Machine-learning estimates, not calculations

monoclinic HfO2 [P21/c], nearest-neighbor pair of a Ni atom at an interstitial site and a F interstitial by ML-HSE06 -> binding energy for F_i(0) + Ni_i(+2) → F_i–Ni_i(+2) 0.81 eV
diamond cubic Si [Fd-3m], substitutional Ag on the Si sublattice paired with interstitial Si by ML-predicted HSE06 -> stabilization energy of the pair in Ag_Si(0) + Si_i(+1) → Ag_Si–Si_i(+1) 3.14 eV